Gd2Cu2O5 in Pbcm by ML-r²SCAN+rVV10 -> E_form -2.41 eV atom⁻¹